These calculated values have been blurred a little, so none is exact.

Going by approximate r²SCAN, the E_mig for 3D diffusion for the niobium–vacancy pair moving on the aluminum sublattice in Al should be about 2.1 eV.
The approximate r²SCAN number for the E_mig for 3D diffusion of the nitrogen–vacancy pair moving on the silicon sublattice in Si (q=-1, unpaired electrons: 2) is 2.7 eV.
Question: For interstitial antimony diffusion in GaN (q=+3) (remark: In r2SCAN another form that isn't compact lies up to 0.1 eV below the one that the barrier counts from), what is the E_m in the (0 0 1) plane in approximate HSE? Answer: about 1.8 eV.
According to approximate r²SCAN, the E_mig for 3D diffusion for interstitial indium diffusion in GaSb (q=+1) equals 0.86 eV.
This section concerns interstitial germanium diffusion in orthorhombic YF3 (q=0), whose migration energy barrier along the [0 1 0] direction in approximate HSE is 0.51 eV.
Note on interstitial chlorine diffusion in Si (q=+1) (remark: The program warned of excitonic_instability at the lowest form or on the highest hop, so an electronic state may not be the lowest; At the highest saddle the closed shell isn't the lowest electronic state): E_mig for 3D diffusion with approximate r²SCAN is about 1.7 eV.
The entry for the fluorine–vacancy pair moving on the oxygen sublattice in tetragonal ZrO2 (q=+1) (remark: At the highest saddle the closed shell isn't the lowest electronic state) records the approximate r²SCAN E_m in the (0 0 1) plane as 1.84 eV.
The table lists the approximate r²SCAN E_m in the (0 0 1) plane for Si migration by the interstitial mechanism in AlN (P63mc, wurtzite, charge 0) as 0.4 eV.
The approximate r²SCAN number for the E_mig for 3D diffusion of interstitial phosphorus diffusion in rhombohedral YOF (q=-1) is 1.29 eV.
Note that the approximate r²SCAN E_mig for 3D diffusion for Ta migration by the interstitial mechanism in ZnS (F-43m, zinc-blende, charge +4, unpaired electrons: 1) (remark: In r2SCAN a form with the displaced host atom further from the guest, or the host further rearranged, lies up to 0.2 eV below the lowest compact form) is about 1.01 eV.
The approximate HSE value of the migration energy barrier along the [0 0 1] direction for interstitial molybdenum diffusion in zircon-type ZrSiO4 (q=+2, unpaired electrons: 2) is 1.5 eV.
Evaluating the E_mig for 3D diffusion for interstitial hafnium diffusion in bixbyite Y2O3 (q=+4) (remark: r2SCAN's barrier changed by -0.49 eV from the smaller supercell to the larger, so it may not be converged in the cell's size; In r2SCAN a form with the displaced host atom further from the guest, or the host further rearranged, lies up to 0.4 eV below the lowest compact form) with approximate r²SCAN gives 1.81 eV.
Method: approximate HSE; property: E_mig for 3D diffusion; structure: In migration by the interstitial mechanism in CdTe (F-43m, zinc-blende, charge +1); value: 0.9 eV.
